Surrogate-model predictions

With ML-predicted HSE06, we obtain for Ti_int with charge +4 in wurtzite GaN a migration barrier of 1.75 eV. Calculations on the vanadium–vacancy pair moving on the zirconium sublattice in rock-salt ZrN with ML-predicted DFT (r2SCAN) yield a migration barrier of 3.89 eV. Calculations on Au substituting Si and migrating via a Si vacancy in TiSi2 (Fddd) (C54) with ML-predicted r2SCAN yield a migration barrier of 1.47 eV. With ML-estimated HSE06, we obtain for the +2 state of Zr on Si moving with a neighbouring V_Si in Si (Fd-3m) (diamond-cubic) a diffusion barrier of 2.22 eV.